Estimates for ideal, clean interfaces

surrogate r2SCAN+rVV10 gives BeTe(111)A [F-43m] covered by CoPt(100) [P4/mmm] (remark: this method failed a lab check: work of separation) a work of separation of 2.19 J/m².